Learned estimates of DFT results for materials that may not exist.

compound	symmetry	case	functional	remark	result
GaAs₀.₈₇₅Sb₀.₁₂₅/In₀.₄₃₇₅Al₀.₅Ga₀.₀₆₂₅P heterojunction on GaAs(001)	-	-	ML-HSE06+SOC	this method failed a lab check	Ev(GaAs₀.₈₇₅Sb₀.₁₂₅) - Ev(In₀.₄₃₇₅Al₀.₅Ga₀.₀₆₂₅P) 0.98 eV
Li2 S2 Se2 Si1 Sr1(10-1) surface	C2	from the bulk band edges	ML-DFT (r2SCAN)	-	ionization energy 5.37 eV
SiO₂/HfO₂ (amorphous, oxide dipole layer with Ca/Zr = 50/50, Ca + Zr dose: 3.6×10¹⁴ atoms/cm²)	-	-	ML-DFT (r2SCAN)	a learned potential made the glass; this method failed a lab check; the HfO2 is largely crystalline	Vt shift -0.494 V
Zn2Ge2AsP3	Cmmm	Zn vacancy, in the growth that favours it most	ML-r²SCAN+rVV10 with HSE06 band edges	further charges may be stable	formation energy (EF = Eg/2) 1.45 eV
non-crystalline U₀.₃₄Te₀.₂₈Se₀.₃₈	-	-	an ML model of a learned potential	-	mass density 4.94 g/cm^3
non-crystalline Nb₀.₃₅Ba₀.₃₄La₀.₃₁O₁.₆₈	-	-	ML-r²SCAN+rVV10	a learned potential made the glass	tensile modulus 56 GPa
non-crystalline La₀.₉₂Nb₀.₀₈O₁.₅₈	-	-	ML-r²SCAN+rVV10	a learned potential made the glass	tensile modulus 78 GPa
non-crystalline Si₀.₅Y₀.₅O₁.₇₅	-	-	an ML model of a learned potential	-	mass density 3.85 g/cm^3
non-crystalline Si–N (95 at.% Si and 5 at.% N, 2.375 g/cc)	-	-	ML-r²SCAN+rVV10	a learned potential made the glass	ΔE_form 0.19 eV/atom
Al₃Si deposited on a-HfSiO₄	-	-	ML-DFT (r2SCAN)	a learned potential made the glass; this method failed a lab check	EWF 3.93 eV
monolayer h-BN on TiTe2	-	-	ML-r²SCAN+rVV10	-	unrelaxed work of adhesion 0.25 J/m²
Cu1 S2 Sc1	P3m1	sulfur-site bromine, under the most favorable growth conditions for the defect	ML-r²SCAN with HSE06 band edges	further charges may be stable	formation energy (EF = Eg/2) 0.86 eV
Co3 Si2 U1(10-1) surface	C2/m	-	ML-r²SCAN+rVV10	-	E_surf 2.41 J/m²
As1 P1 Sn1 Zn1	I2₁2₁2₁	-	ML-G0W0 with spin-orbit coupling	-	predicted E_gap 1.08 eV
Al₀.₆₂₅Ga₀.₃₇₅Sb/In₀.₂₅Al₀.₁₈₇₅Ga₀.₅₆₂₅As₀.₂₅Sb₀.₇₅ heterojunction on InAs(110)	-	-	ML-HSE06+SOC	this method failed a lab check	Ev(Al₀.₆₂₅Ga₀.₃₇₅Sb) - Ev(In₀.₂₅Al₀.₁₈₇₅Ga₀.₅₆₂₅As₀.₂₅Sb₀.₇₅) -0.06 eV
Na2 P2 Ru4 Si2 Th1	P4/nmm	-	ML-DFT (r2SCAN)	-	bulk elastic modulus 78 GPa
B1 Ce1 N2	R-3c	neutral missing nitrogen atom, nitrogen chemical potential at its upper limit	ML-DFT (r2SCAN)	-	E_f 4.08 eV
SrCNSCl(H₂O) (2L)	-	-	ML-r²SCAN+rVV10	this method failed a lab check	interfacial work of separation 0.559 J/m²
Ir1 La2 Pt3 Sn4	Cm	-	ML-DFT (r2SCAN)	-	ΔEf -0.89 eV/atom
Fm-3m BaF2(111) on I-4 Cu2ZnSnSe4(100)	-	-	ML-r²SCAN+rVV10 with HSE06 band edges	-	Ev(BaF₂) - Ev(Cu₂ZnSnSe₄) -3.83 eV
C2 Cd1 K1 O6 Rb1	P-1	-	ML-DFT (r2SCAN)	-	hole eff. mass 5.3 m₀
Au1 O1 Sc1(010) surface	Pbam	-	ML-r²SCAN+rVV10	-	E_surf 1.15 J/m²
Sc3NiAl3Y2	P-62m	(10-10) surface	an ML model of the study of adsorption in HSE06+D4 (starting from r²SCAN's structures)	-	HSE06-D4 Ead of O -3.62 eV
amorphous Ge19As15Se66	-	-	ML-r²SCAN+D3	a learned potential made the glass	energy of formation per atom -0.11 eV/atom
As3 O12 Rb3 Y2	R-3c	-	ML-hybrid DFT (HSE06)	-	high-frequency relative permittivity 2.73
Al2 Cl4 S2 Zn3(11-1) surface	C2/m	-	ML-DFT (r2SCAN)	-	ionization energy 5.92 eV
Bi1 Lu2 O5	P1	-	ML-r²SCAN+rVV10	-	predicted E_gap 1.22 eV
non-crystalline Sb₀.₃Se₀.₁₄S₀.₅₆	-	-	ML-r²SCAN with HSE06's shift	a learned potential made the glass; this method failed a lab check	predicted Tauc bandgap Eg 1.56 eV
Au1 Cs1 Se1(100) surface	Cmcm	from the bulk band edges	ML-r²SCAN+rVV10	-	ionization energy 4.34 eV
C₂H₁₀CdCl₄As₂	P2₁/c	-	ML-r²SCAN+rVV10	without LO-TO splitting	ω_max(Γ) 3152 cm⁻¹
MoIr2	P21/m	(013) surface	ML-BEEF-vdW, on RPBE's structures	-	ΔE_CO* (BEEF-vdW) -1.82 eV
Fe3 O5 Pd2	P-1	-	ML-DFT (r2SCAN)	-	ΔEf -1.22 eV/atom